Estimates from a network trained on simulations for known or invented materials.

Calculations on a monoclinic CsSeO3F(010) slab (P21/c, no. 14) (from the bulk band edges) with ML-DFT-r2SCAN yield an ionization energy of 7.79 eV.
Calculations on a triclinic Bi2Si4O11(21-4) slab (P1, no. 1) (from the bulk band edges) with ML-r2SCAN+U yield an ionization energy of 7.43 eV.
Calculations on the (10-1) surface of GaTeSe2 (P1) (from the bulk band edges) with ML-DFT-HSE06 yield an ionization energy of 5.60 eV.
Calculations on a rhombohedral NaInSe2(01-12) slab (R-3m, no. 166) (from the bulk band edges) with ML-DFT-r2SCAN yield an ionization energy of 6.31 eV.
With ML-DFT-HSE06, we obtain for the (210) surface of BiSBr (Pnma) (from the bulk band edges) an ionization energy of 6.86 eV.
Calculations on a monoclinic K2Cr4O13(10-1) slab (Pc, no. 7) (from the bulk band edges) with ML-DFT-r2SCAN yield an ionization energy of 7.95 eV.
Calculations on the (111) surface of TeO2(OH)2 (Cmce) (from the bulk band edges) with ML-r2SCAN+rVV10 yield an ionization energy of 7.93 eV.
Calculations on an orthorhombic SrCN2(102) slab (Pnma, no. 62) (from the bulk band edges) with ML-DFT-HSE06 yield an ionization energy of 5.32 eV.
Calculations on a trigonal BaSrLa4Pt2O10(10-10) slab (P-3m1, no. 164) (from the bulk band edges) with ML-DFT-r2SCAN yield an ionization energy of 3.36 eV.
With ML-DFT-r2SCAN, we obtain for the (021) surface of HgB2O4 (C2/c) (from the bulk band edges) an ionization energy of 7.40 eV.
Calculations on a cubic TlBaHfTaO6(310) slab (F-43m, no. 216) (from the bulk band edges) with ML-DFT-HSE06 yield an ionization energy of 5.40 eV.
Calculations on an orthorhombic C4H3N3O(010) slab (Pna21, no. 33) (from the bulk band edges) with ML-DFT-HSE06 yield an ionization energy of 7.00 eV.
Calculations on the (011) surface of Si(SeO3)2 (P21/c) (from the bulk band edges) with ML-DFT-r2SCAN yield an ionization energy of 8.02 eV.
With ML-DFT-HSE06, we obtain for a monoclinic Tl2MoSe4(11-2) slab (P21/c, no. 14) (from the bulk band edges) an ionization energy of 5.57 eV.
With ML-DFT-HSE06, we obtain for a monoclinic YAg3P2S8(11-1) slab (C2/c, no. 15) (from the bulk band edges) an ionization energy of 6.35 eV.
With ML-DFT-HSE06, we obtain for a tetragonal In2SiS(001) slab (I-42d, no. 122) (from the bulk band edges) an ionization energy of 5.11 eV.
With ML-DFT-r2SCAN, we obtain for a monoclinic Cu2Bi2O5(100) slab (P21/m, no. 11) (from the bulk band edges) an ionization energy of 4.60 eV.
With ML-DFT-HSE06, we obtain for an orthorhombic CsKPtP2(001) slab (Cmcm, no. 63) (from the bulk band edges) an ionization energy of 2.54 eV.
Calculations on the (010) surface of BiAg3S3 (P212121) (from the bulk band edges) with ML-DFT-HSE06 yield an ionization energy of 6.25 eV.
With ML-DFT-HSE06, we obtain for an orthorhombic BaHg2S3(010) slab (Cmc21, no. 36) (from the bulk band edges) an ionization energy of 6.06 eV.
Calculations on a fluorite-type CoF2(111) slab (from the bulk band edges) with ML-DFT-r2SCAN yield an ionization energy of 7.26 eV.
With ML-DFT-HSE06, we obtain for an orthorhombic CaAg2Cl4(241) slab (Cmmm, no. 65) (from the bulk band edges) an ionization energy of 7.14 eV.
With ML-DFT-r2SCAN, we obtain for a monoclinic CaNb2O6(20-1) slab (C2/m, no. 12) (from the bulk band edges) an ionization energy of 8.75 eV.
With ML-DFT-r2SCAN, we obtain for a tetragonal MnMoO4(112) slab (I41/a, no. 88) (from the bulk band edges) an ionization energy of 6.93 eV.